Estimated by a model fitted to DFT

Within estimated r2SCAN+rVV10, P-3m1 Er2O2Se(01-11) on Fd-3m Si(100) is found to have a work of separation of 1.4 J/m². SrPd2(100) [Fd-3m] on top of Ca2ZnN2(001) [I4/mmm] was studied in estimated r2SCAN+rVV10 (remark: this method failed a lab check: work of separation), where its work of separation equals 1.2 J/m².